Estimated by a model fitted to DFT

crystal & method & remark & ideal work of separation (W$_{sep}$) [J/m²] \\
\hline
HgCdO$_2$(100) [C2/m] covered by Be(10$\bar{1}$0) [P6$_3$/mmc] & ML-r2SCAN+rVV10 & this method failed a lab check: work of separation & 2.79 \\
AlN(10$\bar{1}$0) [P6$_3$mc] covered by CdS(10$\bar{1}$0) [P6$_3$mc] & ML-r2SCAN+rVV10 & - & 1.01 \\
YbHg(110) [Pm$\bar{3}$m] covered by Mn$_5$Ge$_3$(10$\bar{1}$0) [P6$_3$/mcm] & ML-r2SCAN+rVV10 & - & 2.13 \\
P63/mmc NiSb(10-10) on Fm-3m TiC(100) & ML-r2SCAN+rVV10 & - & 1 \\
Ag$_3$AsS$_4$(010) [Pmn2$_1$] covered by KLaO$_2$(0001) [R$\bar{3}$m] & ML-r2SCAN+rVV10 & - & 0.29 \\
Im-3m Nb(110) on I-42m Ag2ZnSnS4(001) & ML-r2SCAN+rVV10 & this method failed a lab check: work of separation & 2.8 \\
Pm-3n Nb3Ge(111) on P63/mmc Zr2N2S(0001) & ML-r2SCAN+rVV10 & this method failed a lab check: work of separation & 2.69 \\
BeS(111)B [F$\bar{4}$3m] covered by Al$_4$C$_3$(0001) [R$\bar{3}$m] & ML-r2SCAN+rVV10 & - & 1.7 \\